# Properties predicted by machine learning for real and hypothetical materials (not calculations)

Calculations on Ac2MgSiN4 (P21/m) with ML-r²SCANh yield an estimated energy gap of 2.13 eV.
With ML-r²SCAN+rVV10, we obtain for amorphous La36Fe31Zr18Sc15 oxide (remark: a learned potential made the glass) a Young's modulus E of 98 GPa.
Calculations on amorphous Al14.1Si12.2Sc8.5Ti2.2O62.9 with ML-HSE06 (remark: a learned potential made the glass) yield an estimated Eg (with band tails) of 4.86 eV.
With ML-r²SCAN, we obtain for Ge2MnCu (Fm-3m) a modulus of rigidity of 21.1 GPa.
Calculations on CdTc on amorphous HfO2 with ML-r²SCAN (remark: a learned potential made the glass; this method failed a lab check) yield an effective gate work function φm,eff of 3.79 eV.
With ML-r²SCAN, we obtain for the Pd_Rh–Rh_Pd double antisite in intermetallic Rh5Pd2 (R-3m) (charge: 0) an antisite pair formation energy (nearby sites) of -0.10 eV.
Calculations on the crystalline Nb3AlN4–a-HfSiO4 interface, interfacial oxygen 2 nm⁻² with ML-r²SCAN (remark: a learned potential made the glass) yield an unrelaxed work of adhesion of 2.57 J/m^2.
Calculations on yttrium manganese scandium oxide (YMnScO5) (Pbam) with ML-r²SCAN+U (remark: without LO-TO splitting) yield a highest phonon wavenumber at q = 0 (without LO–TO splitting) of 762 cm⁻¹.
Calculations on Na13Cd2Ga2Br12Cl11 (Cmmm) with ML-r²SCAN+rVV10 yield a mh* of 3.7 m0.
With ML-HSE06, we obtain for indium niobium sulfide (InNb3S6) (P6322) an estimated energy gap of 0.00 eV.
Calculations on SnAlSiO4·H2O (Pna21) with ML-r²SCAN yield a formation energy per atom of -2.16 eV per atom.
With ML-r²SCAN+rVV10, we obtain for a neutral silver vacancy defect in copper silver sulfide (CuAg4S2) (R-3m) (under silver-rich conditions) a defect formation energy of 0.19 eV.
With ML-r²SCAN, we obtain for amorphous yttrium-arsenic-sulfur (17 at.% Y, 5 at.% As and 78 at.% S) (remark: a learned potential made the glass) a low-frequency dielectric constant of 10.2.
With an ML model of the study of adsorption in HSE06 (starting from r²SCAN's structures), we obtain for a (21-31)-oriented intermetallic Sc6ReAl2 surface (P-62m) a hybrid-DFT (HSE06) adsorption energy for *H of -1.26 eV.
With an ML model of a dielectric-dependent hybrid + spin-orbit coupling, we obtain for Ca0.5Pb0.5Zr0.25Hf0.75O3/La0.5Bi0.5Sc0.5Lu0.5O3, (001) orientation, at the in-plane lattice constant of SrZrO3 (remark: this method failed a lab check) a barrier height for electrons going from Ca0.5Pb0.5Zr0.25Hf0.75O3 to La0.5Bi0.5Sc0.5Lu0.5O3 of -0.73 eV.
With ML-r²SCAN+rVV10, we obtain for the (010) surface plane of strontium yttrium oxide (SrY2O4) (Cmcm) a surface energy γ of 1.41 J/m^2.
Calculations on Fm-3m Rh2P(100) with a Cmcm ZrSi(010) overlayer with ML-r²SCAN+rVV10 (remark: this method failed a lab check) yield a separation work of 4.87 J/m^2.
Calculations on β-Al1.25Ga0.75O3/β-Al1.5In0.25Ga0.25O3 on β-AlGaO3(001) with an ML model of a dielectric-dependent hybrid + spin-orbit coupling (remark: this method failed a lab check) yield a barrier height for electrons going from β-Al1.25Ga0.75O3 to β-Al1.5In0.25Ga0.25O3 of -0.31 eV.
Calculations on CeOBr2 (P63/mmc) with ML-r²SCAN+rVV10 yield a r2SCAN-BTE orientationally averaged lattice thermal conductivity at 300 K in the isotopically pure limit of 4.0 W/m·K.
With ML-r²SCAN+rVV10 with HSE06 band edges, we obtain for P63/mmc Mg(0001) on P4/nmm ThOS(001) (remark: this method failed a lab check) a φBn of -0.37 eV.
With ML-r²SCAN+rVV10 with HSE06 band edges, we obtain for a film of Pm-3m ErMg(100) on P-1 Ca2V2O7(001) (remark: this method failed a lab check; 4f levels left out) a φBn of 0.56 eV.
Calculations on Fe-doped Cu at 850 K with ML-r²SCAN yield an intergranular segregation free energy of -0.15 eV.
With ML-PBEsol + spin-orbit coupling, we obtain for hafnium zirconium carbide (HfZrC2) (P4/mmm) an electron-phonon resistivity at 300 K of 15.5 μΩ·cm.
With ML-r²SCAN and r²SCAN+rVV10, we obtain for NaLuP2S6 (C2) an electronic contribution to the dielectric constant of 4.68.